Machine-learning estimates, not calculations

Task: estimate the ML-predicted r2SCAN+rVV10 result for the Al(111)–berlinite-structured GaPO₄(011̄2) interface (remark: this method failed a lab check: a work of adhesion's change between two substrates).
Answer: work of separation 1.35 J/m²

Q: What does ML-predicted r2SCAN+rVV10 give for a TaAs(103) (I4₁md)/NiGe(001) (Pnma) stack?
A: The work of separation is 2.22 J/m².

Task: estimate the ML-predicted r2SCAN+rVV10 result for a SrPd₅(101̄0) (P6/mmm)/CoAsS(010) (Pca2₁) stack (remark: this method failed a lab check: work of separation).
Answer: work of separation 1.91 J/m²

Task: estimate the ML-predicted r2SCAN+rVV10 result for a Ca₃Ti₂O₇(100) (Cmc2₁)/LaAlO₃(011̄2) (R3̄c) stack.
Answer: work of separation 1.26 J/m²

Task: estimate the ML-predicted r2SCAN+rVV10 result for a Ta₂C(0001) (P3̄m1)/LaTaO₄(100) (P2₁/c) stack (remark: this method failed a lab check: work of separation).
Answer: work of separation 1.59 J/m²

Task: estimate the ML-predicted r2SCAN+rVV10 result for a RbDyO₂(101̄4) (R3̄m)/PrAlO₃(112̄0) (R3̄c) stack.
Answer: work of separation 1.18 J/m²

Q: What does ML-predicted r2SCAN+rVV10 give for a ScPd₃(100) (Pm3̄m)/Ta(111) (Im3̄m) stack?
A: The work of separation is 4.12 J/m².

Q: What does ML-predicted r2SCAN+rVV10 give for Pm-3m ScRh3(100) on Pm-3m KMgF3(100) (remark: this method failed a lab check: work of separation)?
A: The work of separation is 1.01 J/m².

Task: estimate the ML-predicted r2SCAN+rVV10 result for Fm-3m KBr(100) on P42/mnm SnO2(100).
Answer: work of separation 0.45 J/m²

Q: What does ML-predicted r2SCAN+rVV10 give for P-62m TaN(11-20) on Pm-3m VIr3(110)?
A: The work of separation is 3.25 J/m².

Task: estimate the ML-predicted r2SCAN+rVV10 result for a MoP(101̄0) (P6̄m2)/Ba₃Nb₂O₈(0001) (R3̄m) stack (remark: this method failed a lab check: work of separation).
Answer: work of separation 0.42 J/m²

Q: What does ML-predicted r2SCAN+rVV10 give for Pbcn Mo2C(111) on P2/c GdTaO4(11-1) (remark: this method failed a lab check: work of separation)?
A: The work of separation is 1.94 J/m².

Task: estimate the ML-predicted r2SCAN+rVV10 result for a HfSi₂(001) (Cmcm)/Na(110) (Im3̄m) stack.
Answer: work of separation 1 J/m²

Task: estimate the ML-predicted r2SCAN+rVV10 result for P-62m Pd2Si(10-10) on R-3m PtCoO2(11-20).
Answer: work of separation 2.54 J/m²

Q: What does ML-predicted r2SCAN+rVV10 give for a Rh(111) (Fm3̄m)/NdPt₂(100) (Fd3̄m) stack?
A: The work of separation is 3.74 J/m².

Q: What does ML-predicted r2SCAN+rVV10 give for a Ti₅Si₃(0001) (P6₃/mcm)/HfSe₂(0001) (P3̄m1) stack (remark: this method failed a lab check: work of separation)?
A: The work of separation is 1.51 J/m².